Task: estimate the ML-r²SCAN, quasi-harmonic to first order result for rhombohedral HfAl<sub>3</sub>Ni<sub>14</sub> (space group R-3m, No. 166).
Answer: mean linear thermal expansion coefficient at room temperature from r2SCAN 10.6 ppm/K